Approximate values from a learned model for known or invented materials

- Ni1 Pt4 W3 (P6/mmm): ML-DFT (r2SCAN) imaginary dielectric function ε_2 (interband only) at 0.75 eV 66
- B4 Hf3 V3 (Amm2): ML-DFT (r2SCAN) imaginary dielectric function ε_2 (interband only) at 0.75 eV 35.8
- Ti2MoN4 (Pnma): ML-DFT (r2SCAN) imaginary dielectric function ε_2 (interband only) at 0.75 eV 25.7
- La1 Mn6 Ni4 Sc6 Sr1 (Pmm2): ML-DFT (r2SCAN) imaginary dielectric function ε_2 (interband only) at 0.75 eV 44.5